Estimated by a model fitted to DFT

1. RuO$_{2}$(110) (P4$_{2}$/mnm)/TcP$_{3}$(100) (Pnma) interface: ML-estimated r2SCAN+rVV10 (remark: this method failed a lab check: work of separation) ideal work of separation (W$_{sep}$) 1.9 J m⁻²